Estimated by a model fitted to DFT

Crystal  Space group  Case  Theory  Result
β-N4Si3  -  In_Si-C_i  estimated DFT-HSE06  E_bind (energy cost of separating the pair) for (In_Si-C_i)⁻² formed from In_Si⁻¹ + C_i⁻¹ -0.24 eV
4H-CSi  -  As_Si-Pt_Si  ML-DFT-HSE06  E_bind (energy cost of separating the pair) for (As_Si-Pt_Si)⁻² formed from As_Si⁺¹ + Pt_Si⁻³ 1.15 eV
monoclinic HfO2  -  B_Hf-Si_Hf  ML-predicted DFT-HSE06  E_bind (energy cost of separating the pair) for (B_Hf-Si_Hf)⁻³ formed from B_Hf⁻¹ + Si_Hf⁻² 0.52 eV
h-BN  P63/mmc, hexagonal  v_N-Fe_i  estimated DFT-HSE06  E_bind (energy cost of separating the pair) for (v_N-Fe_i)⁰ formed from v_N⁰ + Fe_i⁰ 3.38 eV